In place of calculations or measurements, all entries below give a machine-learned model's estimate of what the named method would yield. Some random noise has been added.

For a system consisting of the Pt<sub>Ge</sub>-Fe<sub>Si</sub> complex in zinc-blende Si<sub>0.5</sub>Ge<sub>0.5</sub> (compositionally ordered alloy), the ML-DFT-HSE06 pair binding energy (neutral defects, isolated defects minus complex) is 0.5 eV.
What does ML-DFT-HSE06 give for the incremental binding energy (separate cluster and interstitial minus the combined complex, all neutral) of a vacancy decorated with one Ge on adjacent substitutional sites in diamond cubic silicon (Fd-3m, no. 227) after capturing O at an interstitial site? about 2.3 eV.
ML-DFT-HSE06 predicts the neutral-interstitial binding energy for a complex of one vacancy and four Sn on adjoining lattice sites in diamond-cubic germanium after capturing one Ni atom in an interstitial position to be about 1.73 eV.
The ML-DFT-HSE06 result for the association energy for neutral pair from neutral constituents (positive means attraction) of the Co-O pair (Co(Si)–O(i)) in zinc-blende Si0.5Ge0.5 (ordered alloy) is about 0.5 eV.
The ML-DFT-HSE06 result for the pairing energy for neutral pair from neutral constituents (energy released on pairing) of the scandium-lithium pair (Sc_{Ge}–Li_{i}) in zincblende GeSi (modeled as an ordered alloy) is 1.44 eV.
For an interstitial titanium atom neighboring an interstitial manganese atom in diamond-cubic germanium, the binding energy (positive if they attract) (between neutral defects) at the ML-DFT-HSE06 level of theory is 2.0 eV.
Using ML-DFT-HSE06, we find that the pair binding energy (positive = bound) for neutral defects for the (W_i + In_Ge) complex in α-germanium is 1.17 eV.
Turning to the Au_{Si}–Cu_{Ge} center in zinc-blende SiGe (chemically ordered alloy), the ML-DFT-HSE06 pairing energy (energy released on pairing) for neutral defects amounts to 0.9 eV.
